Pm-3m KMgF3(100) on Pnma Ni2Si(001) was studied in ML-r2SCAN+rVV10 (remark: this method failed a lab check), where its work per unit area to separate the interface into two free surfaces equals 0.8 J m⁻².
an YN(100) (Fm-3m)/Ba4Ta2O9(10-10) (P6_3/m) stack was studied in ML-r2SCAN+rVV10 (remark: this method failed a lab check), where its work per unit area to separate the interface into two free surfaces equals 0.6 J m⁻².
R-3m RbSmO2(0001) on R-3m SrCN2(01-12) was studied in ML-r2SCAN+rVV10 (remark: this method failed a lab check), where its work per unit area to separate the interface into two free surfaces equals 0.2 J m⁻².
Within ML-r2SCAN+rVV10, a Mo(110) (Im-3m)/TmAu(110) (Pm-3m) stack, lattice match 3 (remark: this method failed a lab check) is found to have a work per unit area to separate the interface into two free surfaces of 3.3 J m⁻².
Within ML-r2SCAN+rVV10, an As2SO6(001) (P2_12_12)/BaNiF6(11-20) (R-3m) stack (remark: this method failed a lab check) is found to have a work per unit area to separate the interface into two free surfaces of 0.3 J m⁻².
Within ML-r2SCAN+rVV10, a B6P(01-12) (R-3m)/K2Pt(110) (Fm-3m) stack, lattice match 2 (remark: this method failed a lab check) is found to have a work per unit area to separate the interface into two free surfaces of 1.8 J m⁻².
Within ML-r2SCAN+rVV10, a Sr3Sn2O7(100) (Cmcm)/NbIr3(110) (Pm-3m) stack, lattice match 3 (remark: this method failed a lab check) is found to have a work per unit area to separate the interface into two free surfaces of 2.0 J m⁻².
a Lu(0001) (P6_3/mmc)/CaMg2As2(0001) (P-3m1) stack was studied in ML-r2SCAN+rVV10 (remark: this method failed a lab check), where its work per unit area to separate the interface into two free surfaces equals 1.5 J m⁻².
a Cu3Ge(001) (Pmmn)/Cu2SnTe3(010) (Imm2) stack was studied in ML-r2SCAN+rVV10 (remark: this method failed a lab check), where its work per unit area to separate the interface into two free surfaces equals 0.9 J m⁻².
Within ML-r2SCAN+rVV10, a La2Si2O7(011) (P2_1/c)/La2O3(0001) (P-3m1) stack (remark: this method failed a lab check) is found to have a work per unit area to separate the interface into two free surfaces of 1.0 J m⁻².
Cmcm Ta3N5(001) on I-42d CuInS2(110) was studied in ML-r2SCAN+rVV10 (remark: this method failed a lab check), where its work per unit area to separate the interface into two free surfaces equals 1.2 J m⁻².
a Lu2O3(100) (Ia-3)/TaON(100) (P2_1/c) stack, lattice match 2 was studied in ML-r2SCAN+rVV10 (remark: this method failed a lab check), where its work per unit area to separate the interface into two free surfaces equals 1.6 J m⁻².
a MgAl2O4(100) (Fd-3m)/SiO2(10-10) (P3_221) stack was studied in ML-r2SCAN+rVV10 (remark: this method failed a lab check), where its work per unit area to separate the interface into two free surfaces equals 4.5 J m⁻².
Within ML-r2SCAN+rVV10, a Ru(10-10) (P6_3/mmc)/IrP3(110) (Im-3) stack (remark: this method failed a lab check) is found to have a work per unit area to separate the interface into two free surfaces of 3.9 J m⁻².
a RuAl(110) (Pm-3m)/Ni3S2(10-11) (R32) stack was studied in ML-r2SCAN+rVV10 (remark: this method failed a lab check), where its work per unit area to separate the interface into two free surfaces equals 2.6 J m⁻².
Within ML-r2SCAN+rVV10, an YPt2(100) (Fd-3m)/KH(110) (Fm-3m) stack (remark: this method failed a lab check) is found to have a work per unit area to separate the interface into two free surfaces of 1.3 J m⁻².
Within ML-r2SCAN+rVV10, a GaP(110) (F-43m)/TiNiSn(110) (F-43m) stack, lattice match 2 (remark: this method failed a lab check) is found to have a work per unit area to separate the interface into two free surfaces of 2.2 J m⁻².
a SiB3(110) (Imma)/Ho2O2Se(01-11) (P-3m1) stack was studied in ML-r2SCAN+rVV10 (remark: this method failed a lab check), where its work per unit area to separate the interface into two free surfaces equals 1.5 J m⁻².
a GaSb(110) (F-43m)/BaO2(001) (I4/mmm) stack was studied in ML-r2SCAN+rVV10 (remark: this method failed a lab check), where its work per unit area to separate the interface into two free surfaces equals 0.4 J m⁻².
Within ML-r2SCAN+rVV10, I4/mcm Cr5B3(001) on Pmn21 Cu3AsS4(010) (remark: this method failed a lab check) is found to have a work per unit area to separate the interface into two free surfaces of 4.0 J m⁻².
a CaZrO3(100) (Pnma)/Bi2O2Se(112) (I4/mmm) stack was studied in ML-r2SCAN+rVV10 (remark: this method failed a lab check), where its work per unit area to separate the interface into two free surfaces equals 1.1 J m⁻².
Within ML-r2SCAN+rVV10, Cmc21 Si2N2O(110) on Pnma Ca3AsN(001), fit 2 (remark: this method failed a lab check) is found to have a work per unit area to separate the interface into two free surfaces of 2.3 J m⁻².
a Sr2Si(001) (Pnma)/WSe2(0001) (P6_3/mmc) stack was studied in ML-r2SCAN+rVV10 (remark: this method failed a lab check), where its work per unit area to separate the interface into two free surfaces equals 0.6 J m⁻².
Within ML-r2SCAN+rVV10, a SrS2(100) (I4/mcm)/BaSnO3(100) (Pm-3m) stack (remark: this method failed a lab check) is found to have a work per unit area to separate the interface into two free surfaces of 1.3 J m⁻².